Calculated results with some random noise added

With approximate HSE06, we obtain for an In_Hf substitution paired with a S_O substitution in monoclinic HfO2 in P21/c (remark: a level of In_Hf–S_O may be missing) a thermodynamic +1/-1 level above the valence band of 1.75 eV.